crystal & symmetry & system & method & IP [eV] \\
\hline
orthorhombic Cs₂CuNbS₄(010) & No. 44 & from the bulk band edges & ML-HSE06 & 5.18 \\
triclinic NF₃·HF(101) & No. 2 & from the bulk band edges & ML-r2SCAN & 9.61 \\
monoclinic KYO₂(111̄) & No. 15 & from the bulk band edges & ML-HSE06 & 4.69 \\
monoclinic YP₃S₆(100) & No. 11 & from the bulk band edges & ML-r²SCAN+rVV10 & 5.39 \\
orthorhombic Tl₂SiTe₄(112) & No. 62 & from the bulk band edges & ML-HSE06 & 5.15 \\
MgCoS2 & P21/c & (10-2) surface, from the bulk band edges & ML-r2SCAN & 5.56 \\
monoclinic strontium zincate (SrZnO₂) & No. 8 & (203̄) surface, from the bulk band edges & ML-r2SCAN & 4.59 \\
monoclinic Sr₂Cu₂NpS₅(001) & No. 12 & from the bulk band edges & ML-HSE06 & 5.61 \\
orthorhombic BaY₄ZnO₈(130) & No. 63 & from the bulk band edges & ML-r2SCAN & 4.55 \\
monoclinic SrCuAs₂O₇(011) & No. 14 & from the bulk band edges & ML-HSE06 & 7.63 \\
triclinic La₃Sc₂As₁₄P₂₁(010) & No. 1 & from the bulk band edges & ML-HSE06 & 5.01 \\
orthorhombic manganous sulfate (MnSO₄) & No. 63 & (131) surface, from the bulk band edges & ML-HSE06 & 8.29 \\